Predictions of a model fitted to DFT for real and hypothetical materials.

ML-r²SCAN+rVV10 with HSE06 band edges predicts that R3m NiS(10-11) on R-3m Ba3Nb2O8(01-12), fit 2 (remark: this method failed a lab check) has an electron Schottky barrier of 3.1 eV.
ML-r²SCAN+rVV10 with HSE06 band edges predicts that tetragonal Pt3Ge (101) on top of rhombohedral SrCN2 (11-20), coincidence cell 3 (remark: this method failed a lab check) has an electron Schottky barrier of 2.5 eV.
ML-r²SCAN+rVV10 with HSE06 band edges predicts that cubic Sr3SnO (100) on top of cubic Mg2Sn (111) (remark: this method failed a lab check) has an electron Schottky barrier of -0.1 eV.
ML-r²SCAN+rVV10 with HSE06 band edges predicts that Pnma NiSi(111) on C2/m In2Si2O7(110) (remark: this method failed a lab check) has an electron Schottky barrier of 0.7 eV.
ML-r²SCAN+rVV10 with HSE06 band edges gives tetragonal TaP (101) on top of rhombohedral NaInSe2 (01-12) (remark: this method failed a lab check) an electron Schottky barrier of 0.2 eV.
ML-r²SCAN+rVV10 with HSE06 band edges gives tetragonal Hf2Ge (101) on top of cubic MgAl2O4 (110) (remark: this method failed a lab check) an electron Schottky barrier of 2.7 eV.
ML-r²SCAN+rVV10 with HSE06 band edges predicts that Pm-3m HfIr3(111) on P-3m1 La2O2S(01-11) (remark: this method failed a lab check) has an electron Schottky barrier of 1.4 eV.
ML-r²SCAN+rVV10 with HSE06 band edges gives monoclinic Ta6S (10-1) on top of orthorhombic MoO3 (100) (remark: this method failed a lab check) an electron Schottky barrier of 0.2 eV.
ML-r²SCAN+rVV10 with HSE06 band edges gives cubic YPt3 (110) on top of rhombohedral B (10-11), coincidence cell 2 (remark: this method failed a lab check) an electron Schottky barrier of 1.6 eV.
ML-r²SCAN+rVV10 with HSE06 band edges predicts that monoclinic Ir4Si5 (100) on top of cubic ZnSe (110) (remark: this method failed a lab check) has an electron Schottky barrier of 1.0 eV.
ML-r²SCAN+rVV10 with HSE06 band edges gives cubic AcH2 (110) on top of cubic PbS (110) (remark: this method failed a lab check) an electron Schottky barrier of -0.5 eV.
ML-r²SCAN+rVV10 with HSE06 band edges gives Fm-3m TiN(100) on I4/mmm RbAgO(101) (remark: this method failed a lab check) an electron Schottky barrier of 0.2 eV.
ML-r²SCAN+rVV10 with HSE06 band edges gives hexagonal Nb2AlC (0001) on top of tetragonal MgSiAs2 (110), coincidence cell 2 (remark: this method failed a lab check) an electron Schottky barrier of 0.5 eV.
ML-r²SCAN+rVV10 with HSE06 band edges predicts that cubic ScPt3 (110) on top of orthorhombic LaCrO3 (100) (remark: this method failed a lab check) has an electron Schottky barrier of 2.3 eV.
ML-r²SCAN+rVV10 with HSE06 band edges gives tetragonal Mo2B (001) on top of cubic BaO (100) (remark: this method failed a lab check) an electron Schottky barrier of 0.2 eV.
ML-r²SCAN+rVV10 with HSE06 band edges predicts that I4/mmm Gd2BiO2(101) on R-3m Ba3P2O8(0001) (remark: this method failed a lab check; 4f levels left out) has an electron Schottky barrier of 2.7 eV.